Machine-learning estimates, not calculations

a film of CuBr(110) on SnSe$_2$(0001) was studied in surrogate r²SCAN+rVV10, where its work per unit area to separate the interface into two free surfaces equals 0.18 J/m^2. Within surrogate r²SCAN+rVV10, a film of HfMo$_2$(110) on Si(110) (remark: this method failed a lab check: work of separation) is found to have a work per unit area to separate the interface into two free surfaces of 4.59 J/m^2. Within surrogate r²SCAN+rVV10, a film of GaO$_2$H(100) on Te(10$\bar{1}$0) is found to have a work per unit area to separate the interface into two free surfaces of 0.27 J/m^2. a film of Pt$_2$Ge(10$\bar{1}$0) on NbSi$_2$(10$\bar{1}$0) was studied in surrogate r²SCAN+rVV10, where its work per unit area to separate the interface into two free surfaces equals 3.79 J/m^2.